ML-r²SCAN+rVV10 with HSE06 band edges predicts that a B2 HoMg (100)/c-BN (110) stack (remark: this method failed a lab check; 4f levels left out) has a Schottky barrier to the conduction band of 2.78 eV.